{"formula": "monoclinic NbTaSi2N6", "sg": "Pm", "xc": "ML-r2SCAN", "electron effective mass [electron masses]": 0.78}
{"formula": "CdZn2SbI3", "sg": "Pmm2", "case": "carriers: both", "xc": "ML-HSE06 with spin-orbit coupling where it matters", "electron effective mass [electron masses]": 0.191}